Machine-learning estimates, not calculations

With estimated r²SCAN+rVV10, we obtain for R-3m PtCoO2(01-12) on R3m GeTe(11-20) (remark: this method failed a lab check: work of separation) a work of interfacial separation of 1.18 J m-2. Calculations on β-Mo2N(001) with a fcc Ni(111) overlayer with estimated r²SCAN+rVV10 yield a work of interfacial separation of 3.78 J m-2. With estimated r²SCAN+rVV10, we obtain for Pm-3m TbZn(110) on C2/m CoGe(110) a work of interfacial separation of 3 J m-2. Calculations on Fm-3m Pt(110) on R3c Ag3AsS3(11-20) with estimated r²SCAN+rVV10 (remark: this method failed a lab check: work of separation) yield a work of interfacial separation of 2.14 J m-2. With estimated r²SCAN+rVV10, we obtain for Ibam V6Si5(010) on R3m ZrCl2(0001) (remark: this method failed a lab check: work of separation) a work of interfacial separation of 0.3 J m-2. Calculations on antiperovskite K3OI(110) with a monoclinic TaON(100) overlayer with estimated r²SCAN+rVV10 yield a work of interfacial separation of 0.53 J m-2. With estimated r²SCAN+rVV10, we obtain for tetragonal Bi2OS2(001) with a cubic LaRh2(111) overlayer (remark: this method failed a lab check: work of separation) a work of interfacial separation of 1.63 J m-2. With estimated r²SCAN+rVV10, we obtain for fcc Ni(110) with a CsCl-type YbIn(110) overlayer a work of interfacial separation of 2.97 J m-2. With estimated r²SCAN+rVV10, we obtain for tetragonal WSi2(001) with a WC-type MoP(10-11) overlayer a work of interfacial separation of 3.43 J m-2. With estimated r²SCAN+rVV10, we obtain for cubic TiC(100) with a cubic LaMg(100) overlayer a work of interfacial separation of 2.13 J m-2. Calculations on I4/mcm Zr2Ni(110) on Fm-3m Ca(111) with estimated r²SCAN+rVV10 yield a work of interfacial separation of 2.01 J m-2. With estimated r²SCAN+rVV10, we obtain for Fm-3m MgSe(100) on Fd-3m MgIn2S4(100) a work of interfacial separation of 0.4 J m-2. Calculations on rhombohedral NdAlO3(01-12) with a tetragonal Ba3SiO5(001) overlayer with estimated r²SCAN+rVV10 yield a work of interfacial separation of 2.34 J m-2. Calculations on orthorhombic Ca3GeO(110) with a rhombohedral CdCl2(0001) overlayer with estimated r²SCAN+rVV10 yield a work of interfacial separation of 1 J m-2. With estimated r²SCAN+rVV10, we obtain for rhombohedral AgScO2(11-20) with a hexagonal NbB2(0001) overlayer (remark: this method failed a lab check: work of separation) a work of interfacial separation of 2.97 J m-2. Calculations on CsCl-type TlCl(110) with a cubic TbHg(110) overlayer with estimated r²SCAN+rVV10 (remark: this method failed a lab check: work of separation) yield a work of interfacial separation of 1.3 J m-2. With estimated r²SCAN+rVV10, we obtain for TiSi2-type RuAl2(001) with a body-centered tetragonal In(110) overlayer (remark: this method failed a lab check: work of separation) a work of interfacial separation of 1.93 J m-2. Calculations on cubic YbHg(110) with a cubic TiN(100) overlayer with estimated r²SCAN+rVV10 yield a work of interfacial separation of 1.57 J m-2. Calculations on P21/m ZrS3(001) on Pnnm RuSb2(010) with estimated r²SCAN+rVV10 yield a work of interfacial separation of 0.29 J m-2. With estimated r²SCAN+rVV10, we obtain for I4/mcm Mo5Si3(101) on Im-3m Li(110) a work of interfacial separation of 2.17 J m-2. Calculations on SiO2(001) (I-42d) with a Chevrel-phase Mo3Te4(01-12) overlayer with estimated r²SCAN+rVV10 (remark: this method failed a lab check: work of separation) yield a work of interfacial separation of 0.67 J m-2. With estimated r²SCAN+rVV10, we obtain for Au(001) on ZrSi(111) (FeB structure) (remark: this method has passed no lab check, and failed one on pairs that react) a work of separation (WoS) of 2.82 J m-2. Calculations on P21/c NdSe2(100) on Fd-3m CoAl2O4(100) with estimated r²SCAN+rVV10 yield a work of interfacial separation of 1.57 J m-2. With estimated r²SCAN+rVV10, we obtain for rhombohedral Tl2O(0001) with a cubic BeS(111)A overlayer a work of interfacial separation of 0.47 J m-2.